Estimates, from a fitted model

ML-estimated volume per atom [Å³ per atom]:
TePb2O4F2: 14.93
ErTiF7: 14.47
orthorhombic ClSSb (#62): 25.1
Pr₂GaC (praseodymium gallium carbide): 23.2
CaY2SnGe4O14: 13.28
AlKO₇Sb₂: 13.56
Ag₁₂In₂N₃O₁₂P₃: 14.28
ZnSnAsFO5: 12.18
Cs₂GeNa₂O₄: 18.27
LiCs₂FeF₆ (lithium cesium iron fluoride): 16.46
Cmce Ba2Fe2CuO6: 14.67
Au₂₃N₆ (gold nitride): 18.11
AsCs₂F₈Sc: 18.44
ClCu₄F₁₇Mg₅: 11.79
CaF₃Ho₅O₇: 13.48
BaS₀.₉Se₀.₁O₄: 14.58
ZnNi4B: 10.44
AuI₃ (gold iodide): 37.5
CCr₂Ge₂Pr: 15.26
Fe2C15I1.98Cl0.02N8O: 19.40
monoclinic BaH₃C₃O₇ (#14): 11.09
NdTeF: 22.5
H₂S₅SiZn₂: 18.95
As₂Cl₄La₈O₁₆Te: 17.09
AgGdMgO₆W: 12.23
orthorhombic I₂O₄SeSi (#57): 21.1
Br₃C₈N₆Rb: 19.85
SeSi₂: 22.2
La₁₃O₁₅Sb₇Se₁₆: 22.0
Ca₂CsErSe₅Zn: 28.0
YBeRbS₃ (yttrium beryllium rubidium sulfide): 23.8
CuC5N2H8Br2: 11.93